Surrogate-model predictions

* 4H-SiC, As on C's site next to As on Si's site: estimated HSE06 (remark: shallow levels aren't counted) location of ε(+1/0) above the valence band edge 2.65 eV
* α-Al2O3, tin on the aluminum site beside chlorine at an oxygen site: ML-predicted HSE06 binding energy (positive if they attract) (Cl_O(+1) + Sn_Al(-1) → Cl_O–Sn_Al(0)) 0.99 eV
* zinc-blende GaAs, Se on As's site next to interstitial Na: ML-predicted HSE06 binding energy (Fermi level at mid-gap) -0.4 eV
* monoclinic ZrO2, Li on Zr's site next to Sc on Zr's site: ML-HSE06 binding energy (Fermi level at the conduction band's bottom) -0.44 eV